# Estimates from a network trained on simulations for known or invented materials (not simulated directly)

Calculations on GdNi2As2 (space group I4/mmm) with ML-r2SCAN meta-GGA yield a Fermi velocity vF (rms) of 5.41 ×10⁵ m/s.
With ML-r2SCAN meta-GGA, we obtain for Li2TiO2F (space group #47) a Fermi velocity vF (rms) of 4.54 ×10⁵ m/s.
With ML-r2SCAN meta-GGA, we obtain for MgTiAuRh (space group #216) a Fermi velocity vF (rms) of 4.43 ×10⁵ m/s.
With ML-r2SCAN meta-GGA, we obtain for Ir2CuAlB (space group #123) a Fermi velocity vF (rms) of 7.06 ×10⁵ m/s.
Calculations on La3TaP4 (space group #31) with ML-r2SCAN meta-GGA yield a Fermi velocity vF (rms) of 2.92 ×10⁵ m/s.
Calculations on CaFeSb10 (space group #47) with ML-r2SCAN meta-GGA yield a Fermi velocity vF (rms) of 4.70 ×10⁵ m/s.
With ML-r2SCAN+rVV10, we obtain for BaRhGa (space group #12) a Fermi velocity vF (rms) of 4.00 ×10⁵ m/s.
Calculations on Y3Co2RuPt3 (space group #87) with ML-r2SCAN meta-GGA yield a Fermi velocity vF (rms) of 3.44 ×10⁵ m/s.
Calculations on Mg2Pd9Sn (space group #107) with ML-r2SCAN meta-GGA yield a Fermi velocity vF (rms) of 3.25 ×10⁵ m/s.
With ML-r2SCAN meta-GGA, we obtain for Fe12Pt3Al (space group #123) a Fermi velocity vF (rms) of 4.47 ×10⁵ m/s.
Calculations on CaVN2 (space group #166) with ML-r2SCAN meta-GGA yield a Fermi velocity vF (rms) of 2.97 ×10⁵ m/s.
With ML-r2SCAN meta-GGA, we obtain for ZrRhIrIn (space group #216) a Fermi velocity vF (rms) of 4.11 ×10⁵ m/s.
Calculations on La3Zr2Cu3 (space group #71) with ML-r2SCAN meta-GGA yield a Fermi velocity vF (rms) of 3.46 ×10⁵ m/s.
Calculations on MnAgAuRh (space group #115) with ML-r2SCAN meta-GGA yield a Fermi velocity vF (rms) of 5.07 ×10⁵ m/s.
With ML-r2SCAN meta-GGA, we obtain for YMn4As2 (space group #136) a Fermi velocity vF (rms) of 2.01 ×10⁵ m/s.
With ML-r2SCAN meta-GGA, we obtain for YbAlB4 (space group Cmmm) a Fermi velocity vF (rms) of 3.93 ×10⁵ m/s.
With ML-r2SCAN meta-GGA, we obtain for YSc5C6 (space group #12) a Fermi velocity vF (rms) of 3.67 ×10⁵ m/s.
Calculations on Pt5U3 (space group #55) with ML-r2SCAN meta-GGA yield a Fermi velocity vF (rms) of 1.72 ×10⁵ m/s.
Calculations on Mg6RhP2 (space group #164) with ML-r2SCAN meta-GGA yield a Fermi velocity vF (rms) of 5.57 ×10⁵ m/s.
With ML-r2SCAN+rVV10, we obtain for Sr6PdN2 (space group #12) a Fermi velocity vF (rms) of 3.53 ×10⁵ m/s.
Calculations on CaRhCu (space group #62) with ML-r2SCAN meta-GGA yield a Fermi velocity vF (rms) of 3.31 ×10⁵ m/s.
With ML-r2SCAN meta-GGA, we obtain for Ca2Pt6IrB (space group #166) a Fermi velocity vF (rms) of 4.00 ×10⁵ m/s.
With ML-r2SCAN meta-GGA, we obtain for BiRhMo2 (space group #119) a Fermi velocity vF (rms) of 3.90 ×10⁵ m/s.
Calculations on Y2Co5Sn4 (space group Fmmm) with ML-r2SCAN meta-GGA yield a Fermi velocity vF (rms) of 2.60 ×10⁵ m/s.
Calculations on ZrNiGe (space group #189) with ML-r2SCAN meta-GGA yield a Fermi velocity vF (rms) of 2.27 ×10⁵ m/s.
With ML-r2SCAN meta-GGA, we obtain for Fe3Co8Pd2Pt7 (space group #38) a Fermi velocity vF (rms) of 4.57 ×10⁵ m/s.
Calculations on Ca2Pt4ZnIr3 (space group P4mm) with ML-r2SCAN meta-GGA yield a Fermi velocity vF (rms) of 4.23 ×10⁵ m/s.
With ML-r2SCAN meta-GGA, we obtain for CoNi4Ga5 (space group #123) a Fermi velocity vF (rms) of 6.45 ×10⁵ m/s.
With ML-r2SCAN meta-GGA, we obtain for LaSnO (space group Cmcm) a Fermi velocity vF (rms) of 8.8 ×10⁵ m/s.
With ML-r2SCAN meta-GGA, we obtain for La2TeGe (space group #12) a Fermi velocity vF (rms) of 3.03 ×10⁵ m/s.
Calculations on Co3MgP (space group Pm-3m) with ML-r2SCAN meta-GGA yield a Fermi velocity vF (rms) of 3.92 ×10⁵ m/s.
Calculations on Y10Fe10Si3Ge2 (space group C2/c) with ML-r2SCAN meta-GGA yield a Fermi velocity vF (rms) of 1.66 ×10⁵ m/s.